Surrogate-model predictions

trigonal dititanium oxide (0001)/rhombohedral potassium lutetium sulfide (0001) interface; ML-r2SCAN+rVV10 (remark: this method failed a lab check: work of separation); work of separation: 0.5 J/m2
hexagonal beryllium(0001)/AlB2-type ytterbium disilicide (10$\bar{1}$1) interface; ML-r2SCAN+rVV10; work of separation: 1.9 J/m2